Surrogate-model predictions

Compound & Theory & Remark & Work of separation W$_{sep}$ [J/m²] \\
\hline
W(110) on Ti-ended Ti5Si3(10−11) (Mn5Si3 structure) & ML-r2SCAN+rVV10 & this method has passed no lab check, and failed one on pairs that react & 4.18 \\
cubic LaPd$_3$ (100) on a pyrite-type CuS$_2$ (100) substrate & ML-r2SCAN+rVV10 & - & 2.55 \\
P63/mcm Ti5Si3(0001) on Cmce Ga(001) & ML-r2SCAN+rVV10 & - & 3.18 \\
Pm-3m ScAl3(111) on Pm-3m VTc(100) & ML-r2SCAN+rVV10 & - & 4.4 \\
bcc V (100) on a trigonal Mg$_3$Nb$_6$O$_{11}$ (10$\bar{1}$0) substrate & ML-r2SCAN+rVV10 & this method failed a lab check: work of separation & 2.76 \\
rhombohedral Ti$_5$Al$_2$C$_3$ (0001) on a rhombohedral Ba$_2$NF (01$\bar{1}$2) substrate & ML-r2SCAN+rVV10 & this method failed a lab check: work of separation & 0.68 \\
fcc Pt (100) on a hexagonal AlN (10$\bar{1}$0) substrate & ML-r2SCAN+rVV10 & this method failed a lab check: work of separation & 2.74 \\
P-3m1 PtTe2(0001) on Pnma PdSi(011) & ML-r2SCAN+rVV10 & - & 1.03 \\
tetragonal V$_8$N (110) on a tetragonal Si$_3$Ge (110) [diamond structure (100)] substrate & ML-r2SCAN+rVV10 & this method failed a lab check: work of separation & 3.85 \\
hexagonal MgB$_2$ (0001) on a tetragonal CuGaS$_2$ (101) substrate & ML-r2SCAN+rVV10 & this method failed a lab check: work of separation & 1.59 \\
cubic BaNbO$_3$ (100) on a trigonal Ta$_2$C (0001) substrate & ML-r2SCAN+rVV10 & - & 2.67 \\
orthorhombic TiGe$_2$ (010) on a cubic NaBr (100) substrate & ML-r2SCAN+rVV10 & this method failed a lab check: work of separation & 0.32 \\